Surrogate-model predictions

MgO, N–La complex (N_{i}–La_{Mg})
functional: ML-estimated HSE06
remark: shallow levels aren't counted
transition level above valence band (+1/0): 2.51 eV

bixbyite In2O3, Li–Te complex (Li_{i}–Te_{O})
functional: ML-estimated HSE06
binding energy (positive if they attract) (Fermi level at the conduction band's bottom): 0.24 eV

CuAu-I ordered InGaAs2 (space group P-4m2), Nb on Ga's site next to interstitial Ga, an ordered alloy
functional: ML-estimated HSE06
binding energy (positive if they attract) (Nb_Ga(0) + Ga_i(+2) → Nb_Ga–Ga_i(+2)): 0.68 eV

α-quartz SiO2, Na–Hf complex (Na_{Si}–Hf_{Si})
functional: ML-predicted HSE06
remark: shallow levels aren't counted
transition level above valence band (-2/-3): 4.27 eV

α-Al2O3 (space group No. 167), O–Zn complex (O_{i}–Zn_{Al})
functional: estimated HSE06
remark: shallow levels aren't counted
transition level above valence band (+2/+1): 0.16 eV

4H-SiC (space group No. 186), Cu–Ti complex (Cu_{i}–Ti_{C})
functional: ML-estimated HSE06
remark: shallow levels aren't counted
transition level above valence band (+2/+1): 0.5 eV

monoclinic ZrO2, P–Cu complex (P_{O}–Cu_{Zr})
functional: estimated HSE06
binding energy (positive if they attract) (Cu_Zr(-1) + P_O(+7) → Cu_Zr–P_O(+6)): 3.78 eV

tungstenite (WS2) (space group No. 194), Sb–Na complex (Sb_{W}–Na_{W})
functional: surrogate HSE06
binding energy (positive if they attract) (Na_W(-2) + Sb_W(-1) → Na_W–Sb_W(-3)): -0.57 eV

A-La2O3, Si–C complex (Si_{La}–C_{La})
functional: estimated HSE06
binding energy (positive if they attract) (Fermi level at mid-gap): 0.74 eV

diamond (C), vanadium interstitial adjacent to interstitial C
functional: ML-estimated HSE06
binding energy (positive if they attract) (Fermi level at the valence band's top): 2.19 eV

rhombohedral perovskite LaAlO3, Zn–B complex (Zn_{La}–B_{La})
functional: ML-estimated HSE06
remark: shallow levels aren't counted
transition level above valence band (-4/-5): 5.29 eV

tetragonal HfSiO4 (space group No. 141), vacancy–Mg complex (Va_{O}–Mg_{Hf})
functional: ML-predicted HSE06
binding energy (positive if they attract) (Mg_Hf(-2) + v_O(0) → Mg_Hf–v_O(-2)): 0.08 eV

β-Si3N4, Na–Al complex (Na_{Si}–Al_{Si})
functional: ML-predicted HSE06
remark: shallow levels aren't counted
transition level above valence band (-1/-2): 1.62 eV

h-BN (space group P63/mmc), B on N's site next to interstitial Cu
functional: ML-predicted HSE06
remark: shallow levels aren't counted
transition level above valence band (0/-1): 3.85 eV

GaN, vacancy-assisted diffusion of substitutional Ba on Ga sites, -4 charge state
functional: ML-predicted HSE06
migration barrier: 2.73 eV

o-HfO2 (space group No. 29), Co–vacancy complex (Co_{i}–Va_{Hf})
functional: ML-estimated HSE06
remark: shallow levels aren't counted
transition level below conduction band (-1/-2): 3.25 eV

monoclinic Ga2O3, Ni–N complex (Ni_{Ga}–N_{O})
functional: ML-estimated HSE06
binding energy (positive if they attract) (N_O(+1) + Ni_Ga(-1) → N_O–Ni_Ga(0)): 0.78 eV

argutite (GeO2), vacancy–S complex (Va_{Ge}–S_{O})
functional: ML-estimated HSE06
binding energy (positive if they attract) (Fermi level at the conduction band's bottom): 1.4 eV

wurtzite zinc oxide, pair made of a Na atom occupying a Zn lattice site and a B atom occupying a Zn lattice site
functional: estimated HSE06
binding energy (positive if they attract) (B_Zn(+1) + Na_Zn(-1) → B_Zn–Na_Zn(0)): 0.79 eV

Y2O3 (space group Ia-3), Cl migration by the vacancy mechanism, bixbyite, on O's site, paired with a vacancy of O, charge +1
functional: surrogate r2SCAN
migration barrier: 2.83 eV

sinoite (Si2N2O), Ca–B complex (Ca_{Si}–B_{Si})
functional: surrogate HSE06
binding energy (positive if they attract) (B_Si(-1) + Ca_Si(-1) → B_Si–Ca_Si(-2)): 0.31 eV

InGaZnO4 (space group P2/m), Ca on Ga's site next to N on O's site, an ordered alloy
functional: ML-estimated HSE06
binding energy (positive if they attract) (Fermi level at mid-gap): 0.07 eV

rutile SnO2 (space group No. 136), vanadium interstitial adjacent to a Nb substitutional on Sn
functional: estimated HSE06
binding energy (positive if they attract) (Nb_Sn(+1) + vanadium_i(0) → Nb_Sn–vanadium_i(+1)): 0.35 eV

monoclinic ordered Hf0.5Zr0.5O2 (space group No. 7), vacancy–Na complex (Va_{Hf}–Na_{Hf}), long-range-ordered alloy
functional: ML-HSE06
remark: shallow levels aren't counted
transition level above valence band (-2/-3): 1.81 eV

InP, interstitial Al (Al_{i}) diffusion, +3 charge state
functional: ML-estimated HSE06
migration barrier: 1.62 eV

zinc blende BAs, F–Lu complex (F_{i}–Lu_{B})
functional: ML-estimated HSE06
binding energy (positive if they attract) (Lu_B(0) + F_i(-1) → Lu_B–F_i(-1)): 0.68 eV

bulk 2H-WSe2, interstitial Ca (Ca_{i}) diffusion, +2 charge state
functional: ML-predicted r2SCAN
migration barrier: 1.5 eV

cuprite Cu2O, interstitial C (C_{i}) diffusion, +4 charge state
functional: surrogate HSE06
migration barrier: 1.28 eV

cubic Sc2O3 (space group Ia-3), As on Sc's site next to N on O's site
functional: ML-estimated HSE06
binding energy (positive if they attract) (As_Sc(-2) + N_O(-1) → As_Sc–N_O(-3)): 0.1 eV

GaP, vacancy-assisted diffusion of substitutional Mn on Ga sites, -2 charge state
functional: ML-predicted HSE06
migration barrier: 2.21 eV

zinc-blende GaAs (space group F-43m), Se on As's site next to interstitial Co
functional: estimated HSE06
binding energy (positive if they attract) (Se_As(+1) + Co_i(+1) + 2 e⁻ → Se_As–Co_i(0)): -0.11 eV

2H-MoS2 (space group P63/mmc), Cl on S's site next to interstitial F
functional: ML-estimated HSE06
binding energy (positive if they attract) (Fermi level at the valence band's top): 0.73 eV